compound & method & remark & n-type Schottky barrier height [eV] \\
\hline
trigonal Ti$_{3}$O(0001) on top of rhombohedral Ge$_{4}$As$_{2}$Te$_{7}$(0001) & ML-r2SCAN+rVV10 with HSE06 band edges & this method failed a lab check & -0.06 \\
cubic Pt(111) on top of orthorhombic InVO$_{4}$(010) & ML-r2SCAN+rVV10 with HSE06 band edges & this method failed a lab check & 1.67 \\